Estimates, from a fitted model

For each compound: ML-estimated Poisson's ratio; ML-estimated formation enthalpy per atom [eV/atom]
C<sub>2</sub>Mn<sub>2</sub>N<sub>3</sub>V<sub>3</sub>, 0.25 -0.68
Ho<sub>2</sub>LaO<sub>7</sub>Ta, 0.26 -3.73
Sn<sub>2</sub>Ti, 0.25 -0.34
Pbca MgSb, 0.27 -0.37
S5Sb2, 0.23 -0.21
PtH<sub>4</sub>C<sub>5</sub>As<sub>3</sub>, 0.29 0.27
Cu<sub>0.6</sub>Au<sub>0.4</sub>, 0.38 -0.06
P-62m DyGeLi, 0.18 -0.77